Approximate values from a learned model for materials that may not exist (not calculations).

CsNa$_{2}$Sb in Fm$\bar{3}$m, No. 225 / ML-r2SCAN+rVV10 / E$_{form}$: -0.57 eV/atom